Surrogate-model predictions

Formula	Symmetry	System	Functional	Remark	Result
alpha-quartz silica	P3221, trigonal	complex formed by C replacing O and Na replacing Si	ML-estimated HSE06 hybrid DFT	-	association energy (neutral pair from neutral constituents, isolated defects minus complex) 6.52 eV
BN	P63/mmc	Cd migration by the interstitial mechanism, hexagonal, charge 0	estimated r2SCAN meta-GGA	-	migration barrier 0.07 eV
bixbyite In2O3	Ia-3	C on O's site next to S on O's site	ML-HSE06 hybrid DFT	-	association energy (E_F at midgap, isolated defects minus complex) -0.2 eV
4H-silicon carbide	P63mc, hexagonal	complex formed by As replacing C and Cl replacing C	ML-predicted HSE06 hybrid DFT	shallow levels aren't counted	charge-state transition level (3+/2+) referenced to the VBM 1.71 eV
zinc-blende InP	F-43m	Cl on P's site next to Sr on In's site	ML-HSE06 hybrid DFT	-	association energy (Cl(P)^{2+} + Sr(In)^{-} -> (Cl(P)–Sr(In))^{+}, isolated defects minus complex) 1.17 eV
monoclinic HfO2	P21/c	Fe on Hf's site next to Nb on Hf's site	ML-HSE06 hybrid DFT	shallow levels aren't counted	charge-state transition level (+/0) referenced to the VBM 0.9 eV
wurtzite aluminum nitride	P63mc, hexagonal	complex formed by Sn replacing Al and the Na interstitial	surrogate HSE06 hybrid DFT	-	association energy (Sn(Al)^{-} + Na(i)^{+} -> (Sn(Al)–Na(i))^{0}, isolated defects minus complex) 1.03 eV
NiSi2	Fm-3m	Ge migration by the vacancy mechanism, fluorite-type, on Ni's site, paired with a vacancy of Ni	ML-estimated r2SCAN meta-GGA	-	migration barrier 3.07 eV
rutile SnO2	P42/mnm	Cd on Sn's site next to Sr on Sn's site	ML-HSE06 hybrid DFT	-	association energy (Cd(Sn)^{0} + Sr(Sn)^{0} -> (Cd(Sn)–Sr(Sn))^{0}, isolated defects minus complex) 1.42 eV
monoclinic zirconia	-	Al(i) migration, 1- charge state	ML-predicted HSE06 hybrid DFT	-	migration barrier 2.15 eV
monoclinic ordered Hf0.5Zr0.5O2	Pc, monoclinic	complex formed by Ca replacing Zr and Mn replacing Hf, ordered mixed crystal	ML-HSE06 hybrid DFT	-	association energy (Ca(Zr)^{0} + Mn(Hf)^{+} -> (Ca(Zr)–Mn(Hf))^{+}, isolated defects minus complex) 0.59 eV
zinc-blende CdTe	F-43m	P on Te's site next to interstitial F	surrogate HSE06 hybrid DFT	-	association energy (P(Te)^{-} + F(i)^{+} -> (P(Te)–F(i))^{0}, isolated defects minus complex) 0.89 eV